Surrogate-model predictions

Fd-3m La2Hf2O7(110) on F-43m TiNiSn(110) was studied in ML-estimated r²SCAN+rVV10, where its ideal work of separation equals 1.19 J/m².

Within ML-estimated r²SCAN+rVV10, a film of Na(111) on CrGeTe3(0001) (remark: this method failed a lab check: work of separation) is found to have an ideal work of separation of 0.63 J/m².

Cmcm YSi(010) on Cmcm ZrGe2(021) was studied in ML-estimated r²SCAN+rVV10, where its ideal work of separation equals 2.07 J/m².

P-3m1 Sb2Te(0001) on Fm-3m BaS(100) was studied in ML-estimated r²SCAN+rVV10 (remark: this method failed a lab check: work of separation), where its ideal work of separation equals 0.33 J/m².

Within ML-estimated r²SCAN+rVV10, a film of KSmS2(0001) on rhombohedral Ga2O3(0001) is found to have an ideal work of separation of 0.62 J/m².

Within ML-estimated r²SCAN+rVV10, Pm-3m ZrRh3(100) on Pm-3m TaIr3(100) is found to have an ideal work of separation of 7.35 J/m².

Within ML-estimated r²SCAN+rVV10, a film of LaPb3(100) on BeS(100) (remark: this method failed a lab check: work of separation) is found to have an ideal work of separation of 1.13 J/m².

Within ML-estimated r²SCAN+rVV10, a film of ScB12(111) on Ga(001) is found to have an ideal work of separation of 2.44 J/m².

Within ML-estimated r²SCAN+rVV10, a film of BiTi8O7(010) on SrS(100) (remark: this method failed a lab check: work of separation) is found to have an ideal work of separation of 0.69 J/m².

Pt(001) on BaO-ended BaTiO3(001) (cubic perovskite structure) was studied in ML-estimated r²SCAN+rVV10 (remark: this method failed a lab check: a work of adhesion's change between two substrates), where its ideal work of separation equals 0.93 J/m².

Within ML-estimated r²SCAN+rVV10, P6/mmm YSi2(10-11) on Fddd TiSi2(111) is found to have an ideal work of separation of 1.7 J/m².

Within ML-estimated r²SCAN+rVV10, a film of TaB2(0001) on V3B2(110) is found to have an ideal work of separation of 6.34 J/m².

Within ML-estimated r²SCAN+rVV10, a film of Y2BiO2(001) on Cu6Sn5(001) is found to have an ideal work of separation of 2.19 J/m².

Within ML-estimated r²SCAN+rVV10, a film of Ti3Al(10-10) on Ga(111) is found to have an ideal work of separation of 3.35 J/m².

Within ML-estimated r²SCAN+rVV10, a film of Ti2AlN(0001) on TiB(101) is found to have an ideal work of separation of 4.72 J/m².

Within ML-estimated r²SCAN+rVV10, a film of Ta2N(0001) on AlF3(0001) (remark: this method failed a lab check: work of separation) is found to have an ideal work of separation of 1.52 J/m².